# Learned estimates of DFT results (not calculations)

Calculations on monoclinic Ag2ZnO2 (#15) with ML-r2SCAN yield an effective mass of holes of 1.26 mₑ.
Calculations on orthorhombic Zr7CdSc8Hf8S32 (#42) with ML-r2SCAN yield an enthalpy of formation of -1.91 eV atom⁻¹.
With ML-r2SCAN, we obtain for hexagonal ScZnSn (0001) (#194) a γ_surf of 1.12 J/m2.
Calculations on rhombohedral Ga2Th (#166) with ML-r2SCAN+rVV10 (remark: without LO-TO splitting) yield a top zone-centre optical mode of 216 1/cm.
Calculations on the interface between AlTaO4 and WSe2 monolayer with ML-r2SCAN with hybrid band edges (remark: a learned potential made the glass; this method failed a lab check) yield a CBO (barrier for electrons) of 0.73 eV.
Calculations on the interface of SrZrO3 with Sr0.5Ca0.5Zr0.5Hf0.5O3, (001) orientation, at the in-plane lattice constant of KTaO3 with an ML model of a dielectric-dependent hybrid with spin–orbit coupling (remark: this method failed a lab check) yield a hole barrier from SrZrO3 into Sr0.5Ca0.5Zr0.5Hf0.5O3 of -0.01 eV.
With ML-r2SCAN, we obtain for ZnSn(SO4)2 (R-3) an elastic shear modulus of 32.7 GPa.
Calculations on tetragonal AgCu2PS4 (1 0 3) (#121) (from the bulk band edges) with ML-HSE06 yield an ionization energy of 6.06 eV.
Calculations on the PdBi2–MoTe2 monolayer interface with ML-r2SCAN+rVV10 with HSE06 band edges (remark: this method failed a lab check) yield an n-type SBH of 0.37 eV.
Calculations on triclinic Ag6Cd3Sb4Se9S3 (#1) with ML-HSE06 yield a predicted band gap E_g of 1.51 eV.
With ML-r2SCAN+rVV10, we obtain for monoclinic Ba6OSe3S2 (#12) a CBM effective mass of 0.50 mₑ.
With ML-HSE06 on a learned potential's paths, we obtain for migration of the oxygen interstitial in rhombohedral PbGe(BO3)2 (#148) (path: the easiest) a migration energy of 0.99 eV.
Calculations on orthorhombic SrBaMgAs2 (#36) (300 K) with ML-r2SCAN+rVV10 yield a lattice contribution to thermal conductivity in the isotopically pure limit of 2.34 W/(m·K).
Calculations on Ba3Nb2O8(0001) [R-3m]/Rb2TeCl6(111) [Fm-3m] with ML-r2SCAN+rVV10 with HSE06 band edges yield a hole barrier from Ba3Nb2O8 into Rb2TeCl6 of 0.37 eV.
With ML-r2SCAN+rVV10, we obtain for cubic cesium sodium indium chloride (#225) an enthalpy of formation of -2.05 eV atom⁻¹.
Calculations on Ge on Si's site in Pb2SiTiO6 (R3m) (in the growth that favours it most) with ML-r2SCAN with HSE06 band edges (remark: further charges may be stable) yield a formation energy for E_F in the middle of the band gap of 0.04 eV.
Calculations on a Te(Bi) center in rhombohedral Bi2Te2O (#166) (at the defect's most favorable μ limit) with ML-r2SCAN+rVV10 with HSE06 band edges (remark: further charges may be stable) yield a formation energy for E_F in the middle of the band gap of 0.69 eV.
With ML-r2SCAN, we obtain for amorphous Mg50Si50 oxynitride with 37% N (remark: a learned potential made the glass) a per-atom formation energy of -2.20 eV atom⁻¹.
With ML-r2SCAN, we obtain for tetragonal La4HfPo5 (#87) a predicted band gap E_g of 0.00 eV.
Calculations on the a-SiO2/a-HfO2 heterostructure with a ternary oxide interlayer of 75 cation% Gd and 25 cation% Eu with ML-r2SCAN (remark: a learned potential made the glass; this method failed a lab check; the HfO2 is largely crystalline) yield a threshold voltage shift of -0.451 V.
With ML-r2SCAN, we obtain for dilute-limit Sc incorporation in tetragonal tin (#141) a heat of solution ΔH_sol from the pure element of -0.62 eV.
With ML-r2SCAN+rVV10, we obtain for triclinic SnMo4H8PtC16O4 (1 -1 0) (#1) (from the bulk band edges) an ionization energy of 5.15 eV.
Calculations on SrBiSbO6 (P-31c) with ML-MS2 yield an enthalpy of formation of -1.67 eV atom⁻¹.
Calculations on Lu12FeNb3O28 (C2) with ML-HSE06 yield a predicted band gap E_g of 2.11 eV.
Calculations on Ba dissolved in Co (hcp) at 650 K with ML-r2SCAN yield a GB segregation free energy of -2.05 eV.
Calculations on amorphous Ta68Zr21Te11 oxide with ML-r2SCAN (remark: a learned potential made the glass) yield a total dielectric constant (electronic + ionic) of 19.5.
Calculations on rhombohedral NaTmTe2 (#166) with ML-r2SCAN and r2SCAN+rVV10 yield an electronic dielectric constant of 6.57.
With ML-HSE06, we obtain for tetragonal Ba3Sr5Li10Ca2Bi10 (#111) a predicted band gap E_g of 0.78 eV.
Calculations on the a-SiO2/a-HfO2 heterostructure with a ternary oxide interlayer of 50 cation% Lu and 50 cation% Nb with ML-r2SCAN (remark: a learned potential made the glass; this method failed a lab check; the HfO2 is largely crystalline) yield a threshold voltage shift of -0.066 V.
Calculations on a V(Ni)^0 center in monoclinic FePt4Ni8 (#12) (Ni-rich growth conditions) with ML-r2SCAN yield a formation enthalpy of 1.21 eV.
Calculations on PdCu on InAlAs2(001) with ML-r2SCAN yield an areal energy density of the interface of 0.11 J/m2.
Calculations on tetragonal Be15Si10Se21S14 (#111) (temperature: 300) with ML-r2SCAN yield a direction-averaged phonon thermal conductivity of the isotopically pure crystal at 300 K from the Boltzmann transport equation with r2SCAN of 14.7 W/(m·K).